Surrogate-model predictions

tungstenite (WS2) (P6_3/mmc, no. 194), Fe–Cl defect pair (Fe_i–Cl_S) by ML-HSE06 => binding energy of the complex (isolated defects minus complex) for Cl_S^{×} + Fe_i^{•} → (Cl_S-Fe_i)^{•} 0.31 eV
C (Fd-3m, no. 227), Na–Be defect pair (Na_i–Be_C) by ML-estimated HSE06 => binding energy of the complex (isolated defects minus complex) for Be_C′′ + Na_i^{•} → (Be_C-Na_i)′ 3.11 eV
wurtzite GaN, P–Mo defect pair (P_N–Mo_Ga) by estimated HSE06 => binding energy of the complex (isolated defects minus complex) for neutral pair from neutral constituents 0.45 eV
monoclinic HfO2 (P21/c), Ni on Hf's site next to a vacancy of Hf by surrogate HSE06 => binding energy of the complex (isolated defects minus complex) for EF at midgap -1.05 eV
monoclinic Ga2O3, P–In defect pair (P_O–In_Ga) by ML-HSE06 => binding energy of the complex (isolated defects minus complex) for neutral pair from neutral constituents -0.07 eV
alpha-Al2O3, Y–W defect pair (Y_Al–W_Al) by ML-estimated HSE06 => binding energy of the complex (isolated defects minus complex) for W_Al′ + Y_Al^{×} → (W_Al-Y_Al)′ 0.43 eV
4H-SiC (P63mc), Al on C's site next to Au on C's site by ML-HSE06 => binding energy of the complex (isolated defects minus complex) for Al_C′ + Au_C′ → (Al_C-Au_C)′′ 0.37 eV
rutile SnO2 (P42/mnm), Ta on Sn's site next to Te on O's site by surrogate HSE06 => binding energy of the complex (isolated defects minus complex) for Ta_Sn^{•} + Te_O^{••} → (Ta_Sn-Te_O)^{•••} -0.38 eV
zinc-blende ZnTe, Ga–Al defect pair (Ga_Zn–Al_Zn) by surrogate HSE06 => binding energy of the complex (isolated defects minus complex) for Al_Zn^{•} + Ga_Zn′ → (Al_Zn-Ga_Zn)^{×} 0.47 eV
β-Si3N4 (P6_3/m, no. 176), Fe–C defect pair (Fe_Si–C_N) by estimated HSE06 => binding energy of the complex (isolated defects minus complex) for C_N^{×} + Fe_Si^{×} → (C_N-Fe_Si)^{×} 1.22 eV
bixbyite In2O3 (Ia-3), B on In's site next to interstitial F by estimated HSE06 => binding energy of the complex (isolated defects minus complex) for B_In^{×} + F_i^{×} → (B_In-F_i)^{×} 0.83 eV
tetragonal SrTiO3, Fe–Ca defect pair (Fe_Ti–Ca_Sr) by estimated HSE06 => binding energy of the complex (isolated defects minus complex) for EF at midgap -0.1 eV
HfZrO4 (Pc, no. 7), C–W defect pair (C_i–W_Hf), ordered arrangement of the alloy atoms by surrogate HSE06 => binding energy of the complex (isolated defects minus complex) for W_Hf′ + C_i′′ → (W_Hf-C_i)′′′ 0.77 eV
α-quartz SiO2, Cu–Zn defect pair (Cu_i–Zn_Si) by ML-HSE06 => binding energy of the complex (isolated defects minus complex) for neutral pair from neutral constituents 7.43 eV
zinc-blende GaAs (F-43m, no. 216), S–Ni defect pair (S_As–Ni_Ga) by ML-estimated HSE06 => binding energy of the complex (isolated defects minus complex) for neutral pair from neutral constituents 1.71 eV
zinc-blende SiGe (F-43m), Sb on Si's site next to interstitial F, an ordered alloy by surrogate HSE06 => binding energy of the complex (isolated defects minus complex) for EF at the VBM -0.32 eV
zinc-blende InP (F-43m), Si on In's site next to interstitial Cl by ML-estimated HSE06 => binding energy of the complex (isolated defects minus complex) for Si_In^{•} + Cl_i′ → (Si_In-Cl_i)^{×} 0.63 eV
baddeleyite (ZrO2), Zn–Si defect pair (Zn_Zr–Si_Zr) by surrogate HSE06 => binding energy of the complex (isolated defects minus complex) for Fermi level at the host's own trapped hole's level 0.6 eV
rutile (TiO2), H–W defect pair (H_i–W_Ti) by ML-estimated HSE06 => binding energy of the complex (isolated defects minus complex) for W_Ti^{••} + H_i^{•} → (W_Ti-H_i)^{•••} 0.05 eV
MgO (Fm-3m), Sr on Mg's site next to Ti on Mg's site by surrogate HSE06 => binding energy of the complex (isolated defects minus complex) for neutral pair from neutral constituents 0.13 eV
zinc-blende ZnS (F-43m, no. 216), Y–Mg defect pair (Y_Zn–Mg_Zn) by ML-HSE06 => binding energy of the complex (isolated defects minus complex) for Mg_Zn^{×} + Y_Zn^{•} → (Mg_Zn-Y_Zn)^{•} 0.07 eV
BN (F-43m), Ga on N's site next to a vacancy of N by surrogate HSE06 => binding energy of the complex (isolated defects minus complex) for Ga_N′′ + V_N′ → (Ga_N-V_N)′′′ 1.53 eV
c-Si, Cu–Sb defect pair (Cu_i–Sb_Si) by ML-estimated HSE06 => binding energy of the complex (isolated defects minus complex) for Sb_Si^{•} + Cu_i^{•} → (Sb_Si-Cu_i)^{••} -0.4 eV
ceria (CeO2) (Fm-3m, no. 225), Fe–Cl defect pair (Fe_i–Cl_O) by surrogate HSE06 => binding energy of the complex (isolated defects minus complex) for Cl_O^{•} + Fe_i^{×} → (Cl_O-Fe_i)^{•} 0.32 eV